Estimates for ideal, clean interfaces

crystal	functional	remark	interfacial work of separation [J m⁻²]
Cu(001) on Na2O(110) (antifluorite structure)	ML-estimated r2SCAN+rVV10	this method failed a lab check: a work of adhesion's change between two substrates	1.1
Cu2SnTe3(010) [Imm2] covered by TbHg(110) [Pm-3m]	ML-estimated r2SCAN+rVV10	-	1.59
RbLuSe2(11-20) [R-3m] covered by Ge(100) [Fd-3m]	ML-estimated r2SCAN+rVV10	-	0.82
interface between Cu3Au(111) and LiYF4(101)	ML-estimated r2SCAN+rVV10	this method failed a lab check: a work of adhesion's change between two substrates	0.45
Ca2Nb2O7(110) [Fd-3m] covered by Rb2S(110) [Fm-3m]	ML-estimated r2SCAN+rVV10	-	0.69
NiSb(10-11) [P6_3/mmc] covered by W2B(001) [I4/mcm]	ML-estimated r2SCAN+rVV10	-	4
Fd-3m NdMg2(110) on Fm-3m Rb2Te(110)	ML-estimated r2SCAN+rVV10	this method failed a lab check: work of separation	0.68
CdSnAs2(110) [I-42d] covered by LaRh2(110) [Fd-3m]	ML-estimated r2SCAN+rVV10	this method failed a lab check: work of separation	2.23
Nb(100) [Im-3m] covered by Nb2Se(001) [C2/m]	ML-estimated r2SCAN+rVV10	-	2.61
K(100) [Im-3m] covered by Bi2Ru2O7(100) [Fd-3m]	ML-estimated r2SCAN+rVV10	-	1.96
Hf5Te4(110) [I4/m] covered by IrGe(011) [Pnma]	ML-estimated r2SCAN+rVV10	-	1.76
Sr2Si(100) [Pnma] covered by Ta2N(10-10) [P-31m]	ML-estimated r2SCAN+rVV10	this method failed a lab check: work of separation	1.79